Estimates from a network trained on simulations for possibly hypothetical materials (not calculations)

crystal; symmetry; functional; optical absorption coefficient for vertical transitions at a wavelength of 589 nm [per μm]
Mo3Mn6O14; P3, trigonal; ML-r²SCAN+U shifted to the HSE06 gap; 7